Approximate values from a learned model for known or invented materials (not first-principles results).

monoclinic KSm(CO3)2 (space group C2/c), (001) surface plane, from the bulk band edges by ML-r2SCAN (remark: 4f levels left out) → IP 6.90 eV
Pbcm PbO(100) covered by P4_2/mnm GeO2(100) by ML-r2SCAN+rVV10 (remark: this method failed a lab check) → W_sep 0.31 J/m²
I4/mmm La2BiO2(103)/Ima2 Ca2Ga2O5(110) Schottky contact by ML-r2SCAN+rVV10 with HSE06 band edges (remark: this method failed a lab check) → E_c − E_F at the interface 0.92 eV
tetragonal Zn2OS (space group P4_12_12) by ML-r2SCAN → optical dielectric constant calculated with r2SCAN 4.95
monoclinic C12H22IPSi (space group P2_1) by ML-r2SCAN+rVV10 → ΔH_f -0.15 eV/atom
amorphous Mn33N20Si37F10 at 2.307 g/cm³ by ML-r2SCAN+rVV10 (remark: a learned potential made the glass) → formation energy per atom (E_form) -0.62 eV/atom
orthorhombic Tb(SeO3)F (space group Pnma), at 300 K by ML-r2SCAN → isotopically pure κ_ph 2.46 W m-1 K-1
a-In–Si–Te (13 at.% In, 32 at.% Si and 55 at.% Te) by ML-r2SCAN (remark: a learned potential made the glass) → static relative permittivity ε_r 13.8
a-Si-Ba-B-O-N (cation ratio Si:Ba:B = 52:37:11, N/(N+O) = 0.71) by ML-r2SCAN+rVV10 (remark: a learned potential made the glass) → Young modulus 74 GPa
CdGeN2 (space group Pna21), (100) surface by ML-r2SCAN+rVV10 → IP 5.40 eV
orthorhombic Ti10Bi2As3S10 (space group Pbcm) by ML-r2SCAN+rVV10 → shear modulus of elasticity 46.9 GPa
monoclinic SnV4O12 (space group C2) by ML-HSE06 → high-frequency dielectric constant 3.54
LiNi2Sn (space group Fm-3m) by ML-r2SCAN → ΔH_f -0.24 eV/atom
orthorhombic Mn3CoAs3 (space group Pnma), (012) surface plane by ML-r2SCAN → WF 4.45 eV
Fe–Nb–Ta metallic glass (85 at.% Fe, 8 at.% Nb and 7 at.% Ta) by ML-r2SCAN (remark: a learned potential made the glass) → formation energy per atom (E_form) 0.14 eV/atom
amorphous Hf43Ta33In24 oxide by ML-r2SCAN+rVV10 (remark: a learned potential made the glass) → formation energy per atom (E_form) -3.11 eV/atom